Machine-learning estimates, not calculations

{"formula": "alpha-quartz SiO2", "case": "hafnium–phosphorus complex (Hf_Si–P_O)", "xc": "estimated HSE", "remark": "shallow levels aren't counted", "(+4/+3) CTL above the VBM [eV]": 0.49}
{"formula": "cubic CeO2", "case": "aluminum–phosphorus complex (Al_Ce–P_O)", "xc": "ML-estimated HSE", "remark": "shallow levels aren't counted", "(0/-2) CTL above the VBM [eV]": 2.45}
{"formula": "Si", "case": "platinum–potassium complex (Pt_Si–K_i)", "xc": "surrogate HSE", "Eb for Pt_Si^-1 + K_i^+1 ⇌ (Pt_Si–K_i)^0 (positive = bound) [eV]": 0.62}
{"formula": "4H-SiC", "case": "beryllium–sodium complex (Be_Si–Na_Si)", "xc": "ML-HSE", "remark": "shallow levels aren't counted", "(-2/-3) CTL above the VBM [eV]": 1.87}
{"formula": "molybdenite (MoS2)", "sg": "P63/mmc", "case": "zirconium–vacancy complex (Zr_Mo–Vac_Mo)", "xc": "ML-predicted HSE", "remark": "shallow levels aren't counted", "(0/-1) CTL below the CBM [eV]": 1.42}
{"formula": "rutile TiO2", "sg": "P42/mnm", "case": "As on O's site next to Sr on Ti's site", "xc": "surrogate HSE", "remark": "shallow levels aren't counted", "(-1/-2) CTL above the VBM [eV]": 2.23}
{"formula": "rutile GeO2", "sg": "P42/mnm", "case": "magnesium–sodium complex (Mg_Ge–Na_i)", "xc": "ML-estimated HSE", "Eb for Mg_Ge^0 + Na_i^+1 ⇌ (Mg_Ge–Na_i)^+1 (positive = bound) [eV]": 0.48}
{"formula": "Ge", "case": "calcium–tin complex (Ca_Ge–Sn_Ge)", "xc": "ML-estimated HSE", "Eb for Ca_Ge^-2 + Sn_Ge^0 ⇌ (Ca_Ge–Sn_Ge)^-2 (positive = bound) [eV]": -0.14}
{"formula": "rhombohedral LiTaO3", "case": "Sb_i migration, q = +5", "xc": "ML-predicted r²SCAN", "migration barrier [eV]": 3.77}
{"formula": "sinoite (Si2N2O)", "case": "silver–vacancy complex (Ag_Si–Vac_N)", "xc": "estimated HSE", "remark": "shallow levels aren't counted", "(-1/-2) CTL above the VBM [eV]": 2.82}
{"formula": "AlN", "case": "rhenium–scandium complex (Re_Al–Sc_Al)", "xc": "ML-HSE", "Eb for Fermi level in the middle of the gap (positive = bound) [eV]": 0.15}
{"formula": "CuAu-I ordered InGaAs2", "sg": "P-4m2", "case": "La on In's site next to Ta on Ga's site, an ordered alloy", "xc": "ML-predicted HSE", "Eb for La_In^0 + Ta_Ga^+2 ⇌ (La_In–Ta_Ga)^+2 (positive = bound) [eV]": 0.05}
{"formula": "monoclinic ZrO2", "sg": "P21/c", "case": "beryllium–chlorine complex (Be_Zr–Cl_O)", "xc": "ML-predicted HSE", "Eb for Be_Zr^0 + Cl_O^+1 ⇌ (Be_Zr–Cl_O)^+1 (positive = bound) [eV]": 2.09}
{"formula": "InP", "case": "carbon–fluorine complex (C_P–F_P)", "xc": "estimated HSE", "Eb for C_P^-1 + F_P^0 ⇌ (C_P–F_P)^-1 (positive = bound) [eV]": 0.24}
{"formula": "corundum (Al2O3)", "case": "silicon–tin complex (Si_Al–Sn_Al)", "xc": "ML-predicted HSE", "Eb for neutral defects (positive = bound) [eV]": 2.65}
{"formula": "β-Ga2O3", "sg": "C2/m", "case": "silicon–tin complex (Si_O–Sn_Ga)", "xc": "surrogate HSE", "Eb for Si_O^0 + Sn_Ga^+1 ⇌ (Si_O–Sn_Ga)^+1 (positive = bound) [eV]": 0.23}
{"formula": "bixbyite Y2O3", "case": "magnesium–hydrogen complex (Mg_Y–H_i)", "xc": "ML-HSE", "remark": "shallow levels aren't counted", "(0/-2) CTL above the VBM [eV]": 3.96}
{"formula": "monoclinic HfZrO4", "sg": "Pc", "case": "magnesium–tungsten complex (Mg_Zr–W_Hf), an ordered alloy", "xc": "ML-predicted HSE", "remark": "shallow levels aren't counted", "(0/-1) CTL above the VBM [eV]": 3.44}
{"formula": "monoclinic HfO2", "sg": "P21/c", "case": "niobium–sodium complex (Nb_Hf–Na_i)", "xc": "surrogate HSE", "remark": "shallow levels aren't counted", "(+1/0) CTL above the VBM [eV]": 4.17}
{"formula": "zinc-blende ZnS", "case": "vacancy-assisted diffusion of substitutional fluorine on sulfur sites, q = +3", "xc": "ML-r²SCAN", "migration barrier [eV]": 1.6}
{"formula": "CdTe", "case": "Ge_i migration, q = +4", "xc": "ML-estimated HSE", "migration barrier [eV]": 1.33}
{"formula": "zircon-type HfSiO4", "case": "aluminum–carbon complex (Al_Hf–C_i)", "xc": "estimated HSE", "Eb for Al_Hf^-1 + C_i^0 ⇌ (Al_Hf–C_i)^-1 (positive = bound) [eV]": 0.94}
{"formula": "fluorite CaF2", "case": "aluminum–oxygen complex (Al_Ca–O_F)", "xc": "surrogate HSE", "Eb for Al_Ca^+1 + O_F^-1 ⇌ (Al_Ca–O_F)^0 (positive = bound) [eV]": 1.42}
{"formula": "zinc-blende SiGe", "case": "gallium–palladium complex (Ga_Si–Pd_Si), an ordered alloy", "xc": "estimated HSE", "remark": "shallow levels aren't counted", "(-1/-2) CTL above the VBM [eV]": 0.76}
{"formula": "beta-Si3N4", "sg": "P63/m", "case": "sodium–silicon complex (Na_Si–Si_N)", "xc": "ML-HSE", "Eb for Fermi level at the valence band maximum (positive = bound) [eV]": 7.59}
{"formula": "bulk 2H-WSe2", "case": "Ru_i migration, q = 0", "xc": "ML-predicted HSE", "migration barrier [eV]": 1.45}
{"formula": "C", "sg": "Fd-3m", "case": "O on C's site next to Pd on C's site", "xc": "ML-HSE", "Eb for O_C^-1 + Pd_C^-1 ⇌ (O_C–Pd_C)^-2 (positive = bound) [eV]": 4.39}
{"formula": "c-BAs", "case": "beryllium–hydrogen complex (Be_i–H_i)", "xc": "estimated HSE", "Eb for Be_i^0 + H_i^-1 ⇌ (Be_i–H_i)^-1 (positive = bound) [eV]": 0.64}
{"formula": "GaN", "case": "germanium–manganese complex (Ge_Ga–Mn_Ga)", "xc": "ML-estimated HSE", "Eb for Ge_Ga^+1 + Mn_Ga^0 ⇌ (Ge_Ga–Mn_Ga)^+1 (positive = bound) [eV]": 0.09}
{"formula": "rhombohedral YOF", "case": "Au_i migration, q = +3", "xc": "ML-predicted r²SCAN", "migration barrier [eV]": 2}
{"formula": "monoclinic InGaZnO4", "sg": "P2/m", "case": "magnesium–oxygen complex (Mg_In–O_i), an ordered alloy", "xc": "surrogate HSE", "Eb for Mg_In^0 + O_i^+1 ⇌ (Mg_In–O_i)^+1 (positive = bound) [eV]": 0.92}
{"formula": "ZnSe", "case": "indium–rhenium complex (In_Zn–Re_Zn)", "xc": "ML-predicted HSE", "Eb for Fermi level at the conduction band minimum (positive = bound) [eV]": 0.45}